Formula & Symmetry & Case & Theory & Remark & Result \\
\hline
V9Ga4Pd8 & C2/m & neutral Vac_Pd defect, Pd-rich & ML-DFT-r2SCAN & - & energy of formation 1.6 eV \\
Tl4Nb2O7 & P-3m1 & - & ML-r²SCAN+rVV10 & - & effective mass (holes) 1.0 m_0 \\
Ca2Sn4GeS5 & P2/m & - & ML-DFT-r2SCAN & - & compression modulus 51 GPa \\
HfSe2 & P21/m & (101) face, from the bulk band edges & ML-DFT-HSE06 & - & ionization energy 6.0 eV \\
Sb(0001) deposited on C54-structured TiSi2(001) & - & - & ML-r²SCAN+rVV10 & this method failed a lab check & W_sep 1.0 J/m^2 \\
monolayer MoSSe (S side down) on a Pb(100) electrode & - & - & ML-r²SCAN+rVV10 & - & Wad (unrelaxed) 0.4 J/m^2 \\
Sn(TeCN)2 & P-1 & (1-11) face & an ML model of the study of adsorption in HSE06+D4 (starting from r²SCAN+rVV10's structures) & - & HSE06-D4 Ead of H 0.7 eV \\
a-Al0.55Si0.34Sc0.11O1.67 & - & - & ML-DFT-r2SCAN & a learned potential made the glass & formation energy per atom -3.1 eV atom⁻¹ \\
ScOs4B4 & I41/acd & (116) face & ML-DFT-r2SCAN & - & workfunction 4.8 eV \\
Co2AgBi & P4/mmm & - & ML-DFT-r2SCAN & - & ΔEf 0.3 eV atom⁻¹ \\
Mn13Fe12Sn & P4/mmm & - & ML-DFT-r2SCAN & - & plasma energy ħω_p 2.7 eV \\
Sr2CuAgN & P4/mmm & (112) face & ML-DFT-r2SCAN & - & workfunction 2.5 eV \\
MnSnF6 & Fm-3m & - & ML-r²SCAN+U & - & average electron effective mass 0.6 m_0 \\
MgB2GeO3N2 & P212121 & - & ML-r²SCANh & - & static dielectric constant ε0 6.1 \\
Pb4PdSeS4 & P-1 & - & ML-DFT-r2SCAN & without LO-TO splitting & highest Γ-point phonon frequency 286 cm⁻¹ \\
a-SiWOxNy (Si:W = 81:19, O:N = 89:11) & - & - & ML-r²SCAN+rVV10 & a learned potential made the glass & formation energy per atom -2.6 eV atom⁻¹ \\
pyrochlore ruthenate Eu2Ru2O7 & - & - & ML-DFT-r2SCAN & - & modulus of elasticity in shear 89 GPa \\
FeReF6 & C2/m & (201) face, from the bulk band edges & ML-DFT-HSE06 & - & ionization energy 7.3 eV \\
MgBeGe2P4 & I-4 & V_P defect, in the growth that favours it most & ML-r²SCAN with HSE06 band edges & further charges may be stable & defect formation energy with EF halfway between the VBM and CBM 1.9 eV \\
SrLa2Ru & R3m & - & ML-DFT-r2SCAN & - & plasma energy ħω_p 2.0 eV \\
MgSc2Ga21 & I41/a & - & ML-DFT-r2SCAN & - & electron-phonon resistivity at 300 K 38 uOhm cm \\
Sc2Zr2Co2Zn5 & P2/m & (101) surface & ML-DFT-r2SCAN & - & workfunction 3.8 eV \\
MgZn15V16O48 & P1 & magnesium vacancy migration, ion charge: 2, path: the easiest & ML-HSE06 on a learned potential's paths & - & barrier height for migration 1.9 eV \\
amorphous As31Ge6Ga9Se54 & - & - & ML-r²SCAN+D3 & a learned potential made the glass & predicted band gap excluding tail states 1.6 eV \\